Surrogate-model predictions

Calculations on ZnH<sub>8</sub>C<sub>10</sub>O<sub>6</sub>F<sub>4</sub> (No. 12) with ML-r²SCAN+rVV10 shifted to the HSE06 gap yield a lowest photon energy with direct absorption coefficient α<sub>dir</sub> ≥ 1 μm⁻¹ of 4.57 eV.
Calculations on FeVO<sub>4</sub>Cl (No. 4) with ML-r²SCAN+U shifted to the HSE06 gap yield a lowest photon energy with direct absorption coefficient α<sub>dir</sub> ≥ 1 μm⁻¹ of 2.19 eV.
Calculations on Cs<sub>3</sub>LaMnH<sub>11</sub> (No. 15) with ML-r²SCAN shifted to the HSE06 gap yield a lowest photon energy with direct absorption coefficient α<sub>dir</sub> ≥ 1 μm⁻¹ of 3.17 eV.
Calculations on NiAlGaO4 (Imma) with ML-r²SCAN+U shifted to the HSE06 gap yield a lowest photon energy with direct absorption coefficient α<sub>dir</sub> ≥ 1 μm⁻¹ of 5.00 eV.
With ML-r²SCAN+U shifted to the HSE06 gap, we obtain for MnTlPdF<sub>6</sub> (No. 5) a lowest photon energy with direct absorption coefficient α<sub>dir</sub> ≥ 1 μm⁻¹ of 2.64 eV.
With ML-r²SCAN+rVV10 shifted to the HSE06 gap, we obtain for C<sub>10</sub>H<sub>9</sub>BrCuNS (No. 2) a lowest photon energy with direct absorption coefficient α<sub>dir</sub> ≥ 1 μm⁻¹ of 3.16 eV.
With ML-r²SCAN shifted to the HSE06 gap, we obtain for Pb<sub>8</sub>O<sub>3</sub>(La<sub>2</sub>O<sub>5</sub>)(LaO<sub>3</sub>)<sub>2</sub> (No. 41) a lowest photon energy with direct absorption coefficient α<sub>dir</sub> ≥ 1 μm⁻¹ of 3.25 eV.
With ML-r²SCAN shifted to the HSE06 gap, we obtain for K<sub>4</sub>Sr<sub>2</sub>TiP<sub>4</sub> (No. 9) a lowest photon energy with direct absorption coefficient α<sub>dir</sub> ≥ 1 μm⁻¹ of 2.17 eV.
With ML-r²SCAN shifted to the HSE06 gap, we obtain for Rb<sub>2</sub>K<sub>3</sub>ReO<sub>6</sub> (No. 5) a lowest photon energy with direct absorption coefficient α<sub>dir</sub> ≥ 1 μm⁻¹ of 3.99 eV.
With ML-r²SCAN+rVV10 shifted to the HSE06 gap, we obtain for Co(AsF<sub>6</sub>)<sub>2</sub> (No. 2) a lowest photon energy with direct absorption coefficient α<sub>dir</sub> ≥ 1 μm⁻¹ of 6.02 eV.
Calculations on YGe<sub>2</sub>NbO<sub>8</sub> (No. 4) with ML-r²SCAN shifted to the HSE06 gap yield a lowest photon energy with direct absorption coefficient α<sub>dir</sub> ≥ 1 μm⁻¹ of 5.05 eV.
With ML-r²SCAN+rVV10 shifted to the HSE06 gap, we obtain for TaAg<sub>6</sub>P<sub>3</sub>S<sub>10</sub> (No. 2) a lowest photon energy with direct absorption coefficient α<sub>dir</sub> ≥ 1 μm⁻¹ of 2.05 eV.